Surrogate-model predictions

When a SrMg(111)/Pt(111) junction is calculated with ML-predicted r²SCAN+rVV10, the interfacial work of separation is 3.56 J/m2. When I-42d CdGeAs2(101) on P63/mmc MoSe2(0001) is calculated with ML-predicted r²SCAN+rVV10, the interfacial work of separation is 0.25 J/m2. When Fm-3m Cu(110) on Pm-3n Nb3Ge(110) is calculated with ML-predicted r²SCAN+rVV10, the interfacial work of separation is 4 J/m2. We ran ML-predicted r²SCAN+rVV10 on a Ba5Ta4O15(0001)/MgCl2(0001) junction and found that its interfacial work of separation is 0.26 J/m2. We ran ML-predicted r²SCAN+rVV10 on a cubic C(110)/cubic GeTe(110) junction and found that its interfacial work of separation is 3.14 J/m2. We ran ML-predicted r²SCAN+rVV10 on the interface between Ta(110) and W2B(101) (CuAl2 structure) (remark: this method has passed no lab check, and failed one on pairs that react) and found that its interfacial work of separation is 5.8 J/m2. We ran ML-predicted r²SCAN+rVV10 on a SrAg5(0001)/Ti3AlC2(0001) junction and found that its interfacial work of separation is 3.13 J/m2. We ran ML-predicted r²SCAN+rVV10 on the interface between Ir(001) and Co-terminated CoSi(111) (FeSi structure) (remark: this method has passed no lab check, and failed one on pairs that react) and found that its interfacial work of separation is 4.79 J/m2. We ran ML-predicted r²SCAN+rVV10 on a NbIr3(111)/ScAl3(100) junction and found that its interfacial work of separation is 4.7 J/m2. We ran ML-predicted r²SCAN+rVV10 on Ba(110) on ZnO(10−10) (wurtzite structure) (remark: this method failed a lab check: a work of adhesion's change between two substrates) and found that its interfacial work of separation is 1.54 J/m2. We ran ML-predicted r²SCAN+rVV10 on a Sm(0001)/Cu2CdSiTe4(001) junction (remark: this method failed a lab check: work of separation) and found that its interfacial work of separation is 1.82 J/m2. When a HfW2(111)/YMg(100) junction is calculated with ML-predicted r²SCAN+rVV10, the interfacial work of separation is 3.36 J/m2. When a TiTe2(0001)/TaAs(103) junction is calculated with ML-predicted r²SCAN+rVV10, the interfacial work of separation is 0.41 J/m2. We ran ML-predicted r²SCAN+rVV10 on a Ta2Ni(110)/InTe(111) junction and found that its interfacial work of separation is 2.75 J/m2. When Nb(110) on TiSi-ended Ti5Si3(0001) (Mn5Si3 structure) is calculated with ML-predicted r²SCAN+rVV10 (remark: this method has passed no lab check, and failed one on pairs that react), the interfacial work of separation is 3.99 J/m2. When a K3P(0001)/tetragonal BaTiO3(100) junction is calculated with ML-predicted r²SCAN+rVV10, the interfacial work of separation is 0.81 J/m2.